Estimates for ideal, clean interfaces

When the hexagonal WB₂(0001)/rhombohedral Ga₃PO₇(112̄0) interface is calculated with ML-estimated r²SCAN+rVV10 (remark: this method failed a lab check: work of separation), the work of interfacial separation is 3.25 J m-2.
When the tetragonal Bi₂O₂Te(103)/orthorhombic PbCl₂(001) interface is calculated with ML-estimated r²SCAN+rVV10, the work of interfacial separation is 0.4 J m-2.
When TiAl(101) deposited on TiN(110) (rock salt type) is calculated with ML-estimated r²SCAN+rVV10 (remark: this method has passed no lab check, and failed one on pairs that react), the work of separation (WoS) is 3.48 J m-2.
When the tetragonal WSi₂(001)/fergusonite NdNbO₄(221̄) interface is calculated with ML-estimated r²SCAN+rVV10 (remark: this method failed a lab check: work of separation), the work of interfacial separation is 1.58 J m-2.
We ran ML-estimated r²SCAN+rVV10 on the antiperovskite Ti₃AlN(110)/L21 Co₂FeAl(110) interface and found that its work of interfacial separation is 4.6 J m-2.
When the cubic TbHg(100)/cubic ZnSe(100) interface is calculated with ML-estimated r²SCAN+rVV10 (remark: this method failed a lab check: work of separation), the work of interfacial separation is 2.46 J m-2.
We ran ML-estimated r²SCAN+rVV10 on Fd-3m C(111) on F-43m GaP(111)B and found that its work of interfacial separation is 3.76 J m-2.
When Fd-3m SrPd2(111) on Cmc21 Mg2PN3(100) is calculated with ML-estimated r²SCAN+rVV10 (remark: this method failed a lab check: work of separation), the work of interfacial separation is 1.18 J m-2.
We ran ML-estimated r²SCAN+rVV10 on the tetragonal PdHg(101)/hexagonal TaS₂(0001) interface and found that its work of interfacial separation is 0.92 J m-2.
When the hexagonal Mo₂GaC(0001)/CsCl-type NdHg(110) interface is calculated with ML-estimated r²SCAN+rVV10, the work of interfacial separation is 3.19 J m-2.
When the L12 ThRh₃(110)/rhombohedral RbTmS₂(101̄4) interface is calculated with ML-estimated r²SCAN+rVV10 (remark: this method failed a lab check: work of separation), the work of interfacial separation is 1.81 J m-2.
When Pm-3m YMg(111) on P-3m1 CaMg2Bi2(10-11) is calculated with ML-estimated r²SCAN+rVV10 (remark: this method failed a lab check: work of separation), the work of interfacial separation is 1.31 J m-2.